These calculated values have been blurred a little, so none is exact

α-Al2O3, Mg replacing an Al atom; approximate HSE06; +1/0 ionization level above the VBM: 0.58 eV
monoclinic HfO2, La_Hf-Y_Hf pair; approximate HSE06; binding energy (positive if they attract) (Fermi level at mid-gap): -0.19 eV